Machine-learning estimates, not calculations

Task: estimate the estimated HSE result for Li on Hf's site next to interstitial Cu in HfO2 in Pca21 (remark: shallow levels aren't counted).
Answer: transition level above valence band (-1/-2) 3.22 eV